Rough figures, taken from calculations and perturbed at random.

Estimated impurity segregation energy (interface minus bulk AlAs) for Se substituting for As at the AlAs/GaAs(001) heterointerface (1.56 x 10^14 cm^-2) (approximate r2SCAN): about 0.1 eV.
When interstitial lithium at the interface of germanium grown on (001)-oriented silicon (0.84 x 10^14 cm^-2) is treated with approximate r2SCAN, the interface segregation energy E_seg with respect to bulk Ge is about -0.1 eV.
When Se_Ge at the GaAs/Ge(110) heterointerface (1.46 x 10^14 cm^-2) is treated with approximate HSE06, the interface segregation energy E_seg with respect to bulk Ge is about -0.5 eV.
Density functional theory with approximate r2SCAN puts the impurity segregation energy (interface minus bulk In0.5Ga0.5P) for Fe in place of Ga or In at the interface of In0.5Ga0.5P on GaAs(001) (1.56×10¹⁴ per cm²) at about -0.1 eV.
The predicted impurity segregation energy (interface minus bulk GaAs) for manganese sitting on aluminum or gallium sites where the Al0.5Ga0.5As layer meets the underlying GaAs(001) (1.56 x 10^14 cm^-2), using approximate HSE06, is about 0.07 eV.
Q: What is the approximate r2SCAN interface segregation energy E_seg with respect to bulk Si for a substitutional Sb impurity (Ge or Si site) at the Ge-on-Si(001) interface (1.69 x 10^14 cm^-2)? A: about 0.11 eV.
In the approximate HSE06 description of cadmium sitting on aluminum or gallium sites where the AlN layer meets the underlying GaN(0001) (2.85 x 10^14 cm^-2), the impurity segregation energy (interface minus bulk GaN) is 0.0 eV.
At the approximate HSE06 level, the impurity segregation energy (interface minus bulk Si0.5Ge0.5) for B in place of Ge or Si at the interface of Si0.5Ge0.5 on Si(001) (1.69×10¹⁴ per cm²) (remark: the alloy is an ordered stand-in) is 0.1 eV.
For Te substituting for P at the In0.5Al0.5P/In0.5Ga0.5P(001) heterointerface (0.78 x 10^14 cm^-2), we find the approximate r2SCAN impurity segregation energy (interface minus bulk In0.5Ga0.5P) to be 0.07 eV.
The short answer is that the approximate r2SCAN interface segregation energy E_seg with respect to bulk Ge for interstitial fluorine at the interface of germanium grown on (001)-oriented silicon (1.69 x 10^14 cm^-2) is about -0.06 eV.
The predicted interface segregation energy E_seg with respect to bulk Ge for substitutional Ga on Ge or Si sites at the Si0.5Ge0.5/Ge(001) interface (1.55 x 10^14 cm^-2) (remark: the alloy is an ordered stand-in), using approximate r2SCAN, is 0.07 eV.
The approximate r2SCAN prediction for the interface segregation energy E_seg with respect to bulk Si of B_Si at the GaP/Si(001) heterointerface (0.84 x 10^14 cm^-2) is -0.3 eV.
